Predictions of a model fitted to DFT for materials that may not exist

When Ag1 Al4 Ni3 Y2 in No. 115 is calculated with ML-r2SCAN, the energy of formation is -0.51 eV per atom.
We ran ML-HSE06+SOC on ZnO/In0.3125Ga0.6875N on Al0.1875Ga0.8125N(0001) (remark: this method failed a lab check) and found that its electron barrier from the first layer into the second is -0.48 eV.
When Te₁₇.₃Si₁₃.₃Ti₂.₇O₆₆.₇ glass is calculated with ML-r2SCAN with HSE06's shift (remark: a learned potential made the glass; this method failed a lab check), the estimated Tauc gap is 3.75 eV.
When a Sb dopant on a Te site in Se1 Te1 Zn2 in No. 156 is calculated with ML-r2SCAN+rVV10 with HSE06 band edges (remark: further charges may be stable), the transition level above valence band (0/-1) is 0.34 eV.
We ran ML-r2SCAN on Au5 Ca1 Mg5 Mn1 Zn1 in No. 143 and found that its energy of formation is -0.54 eV per atom.
We ran ML-r2SCAN on the (001) facet of As3 Rb1 Sn4 in No. 123 and found that its work function is 1.82 eV.
When the I4/m Ti₅Te₄(110)/R-3m B₆As(10-11) interface is calculated with ML-r2SCAN+rVV10 with HSE06 band edges (remark: this method failed a lab check), the electron barrier is 1.36 eV.
When Cs1 Cu1 S1 Te1 in No. 9 is calculated with ML-HSE06, the estimated band gap is 1.34 eV.